Estimates for ideal, clean interfaces

ML-predicted r²SCAN+rVV10 gives ThGe (100) grown on PdHg (101) an ideal work of separation of 2.02 J m-2.

ML-predicted r²SCAN+rVV10 predicts that Ir (111) grown on Lu (0001) has an ideal work of separation of 5.24 J m-2.

ML-predicted r²SCAN+rVV10 gives CuInO2 (01-12) grown on Cu2O (110) an ideal work of separation of 1.43 J m-2.

ML-predicted r²SCAN+rVV10 gives NaCl (110) grown on Cu3NbSe4 (110) an ideal work of separation of 0.6 J m-2.